Compound & Symmetry & System & Theory & Remark & (0/+) thermodynamic transition level above the valence band edge [eV] \\
\hline
monoclinic VK3O3S & P21/m & Mn on the vanadium site & ML-r2SCAN with HSE06 band edges & further charges may be stable & 1.26 \\
orthorhombic AuBaSF & Cmme & H interstitial & ML-r2SCAN with HSE06 band edges & further charges may be stable & 1.32 \\
InSe & C2/m & F on Se's site & ML-HSE06 hybrid DFT & further charges may be stable & 1.37 \\
monoclinic BeMg2Se3 & Cc & Se antisite on the Be site & ML-HSE06 hybrid DFT & further charges may be stable & 0.90 \\
tetragonal CaGeN2 & I-42d & vacancy on the N sublattice & ML-r2SCAN with HSE06 band edges & further charges may be stable & 2.43 \\
tetragonal CdCuAgSiSe4 & I-4 & Co on the Cd site & ML-HSE06 hybrid DFT & further charges may be stable & 0.01 \\
orthorhombic AlAuTe2 & Ibam & Ag on the Al site & ML-r2SCAN+rVV10 with HSE06 band edges & further charges may be stable & 0.03 \\
Y3Bi5O12 & I-43m & Zr on Y's site & ML-HSE06 hybrid DFT & further charges may be stable & 3.25 \\
triclinic ScLi3O3 & P1 & vacancy on the Sc sublattice & ML-HSE06 hybrid DFT & further charges may be stable & 0.96 \\
monoclinic ordered GeTe0.25S0.75 & Pm & S antisite on the Te site & ML-HSE06 hybrid DFT & further charges may be stable & 0.01 \\
La2O2Te & I4/mmm & Te vacancy & ML-HSE06 hybrid DFT & further charges may be stable & 2.29 \\
C8H14N4O6P2 & P-1 & O vacancy & ML-DD-RSH-CAM & further charges may be stable & 2.47 \\
tetragonal ordered In0.5Ga0.5N & I-42d & Ge on the N site & ML-r2SCAN with HSE06 band edges & further charges may be stable & 1.05 \\
monoclinic ScSi2O6 & P2/c & Mg on the Sc site & ML-HSE06 hybrid DFT & further charges may be stable & 0.21 \\
orthorhombic Zn2SiSe4 & Pnma & Se self-interstitial & ML-HSE06 hybrid DFT & further charges may be stable & 0.52 \\
X1 phase Y2SiO5 & - & Zr on the Y site & ML-HSE06 hybrid DFT & further charges may be stable & 5.29 \\
Sr24Nb15SbO64 & R3m & O on Nb's site & ML-r2SCAN with HSE06 band edges & further charges may be stable & 1.36 \\
hexagonal Be3YP3 & P63/mmc & Zn on the Be site & ML-r2SCAN with HSE06 band edges & further charges may be stable & 0.01 \\
Be2SnSiAs4 & I-4 & V on Si's site & ML-r2SCAN with HSE06 band edges & further charges may be stable & 0.01 \\
HfO2 & P21/c & Cr on Hf's site & ML-HSE06 hybrid DFT & further charges may be stable & 0.71 \\
SrSnO3 & I4/mcm & Sb on Sn's site & ML-HSE06 hybrid DFT & further charges may be stable & 3.50 \\
monoclinic AuAgO2 & P21/c & Tm on the Ag site & ML-DD-RSH-CAM & further charges may be stable; 4f levels left out & 1.90 \\
monoclinic V2O5 & P21/m & Cl on the O site & ML-HSE06 hybrid DFT & further charges may be stable & 2.13 \\
triclinic C14H19NO4 & P-1 & C antisite on the H site & ML-HSE06 hybrid DFT & further charges may be stable & 1.87 \\